Machine-learning estimates, not calculations

We ran estimated HSE06 on Vac_{Mo}-As_{Mo} in molybdenite (moly disulfide) [No. 194] (remark: shallow levels aren't counted) and found that its (2-/-) CTL above the VBM is 0.88 eV.

We ran ML-estimated HSE06 on diffusion of Al-site Ba via Al vacancies in θ-aluminum(III) oxide (charge state -4) and found that its migration barrier is 3.07 eV.

We ran surrogate HSE06 on Fe_{i}-Re_{Ge} in germanium and found that its binding energy for (Re_{Ge}–Fe_{i}) (q = +1) from Re_{Ge} (q = +1) + Fe_{i} (q = 0) (energy cost of separating the pair) is 0.52 eV.

We ran ML-HSE06 on Ni_{i}-Cr_{i} in elemental silicon (remark: shallow levels aren't counted) and found that its (0/+) CTL above the VBM is 1.06 eV.